Learned estimates of DFT results for possibly hypothetical materials (not simulated directly)

SnV2CS2 [P-3m1, trigonal] by ML-r2SCAN+rVV10 → formation energy -0.69 eV/atom
SnP3 in contact with 6H-SiC(0001) by ML-r2SCAN with HSE06 band edges (remark: this method failed a lab check) → electron barrier 0.36 eV